Formula, Symmetry, System, Method, Defect formation energy [eV]
Al7Cu24Sn2Bi3, #107, "V_{Bi} (q = 0), in the bismuth-rich limit", ML-r²SCAN, 0.94
Sr6Pt2N, P6/mmm, "neutral N vacancy, N-rich", ML-r²SCAN, 2.02
Mg2AsO4, #91, "V_{O} (q = 0), in the oxygen-rich limit", ML-r²SCAN, 3.31
FeRuAl2, #225, "V_{Fe} (q = 0), in the iron-rich limit", ML-r²SCAN, 0.15
NaCr(SO4)2, #147, "V_{O} (q = 0), in the oxygen-rich limit", ML-r2SCAN+U, 2.94
LaAgGa, #62, "V_{La} (q = 0), in the lanthanum-rich limit", ML-r²SCAN, 2.93
BaPd2In2, #70, "V_{Ba} (q = 0), in the barium-rich limit", ML-r2SCAN+rVV10, 3.18
HgBe2Te3, #9, "V_{Te} (q = 0), in the tellurium-rich limit", ML-r2SCAN+rVV10, 2.05
CaCu4Ir, #65, "V_{Cu} (q = 0), in the copper-rich limit", ML-r²SCAN, 1.07
Ta3Ni20B6, #225, "V_{Ta} (q = 0), in the tantalum-rich limit", ML-r²SCAN, 2.51
YTi2Fe3Ga3C3, #36, "V_{C} (q = 0), in the carbon-rich limit", ML-r²SCAN, 1.57
Ca2GdO3, #71, "V_{O} (q = 0), in the oxygen-rich limit", ML-r2SCAN+rVV10, 6.97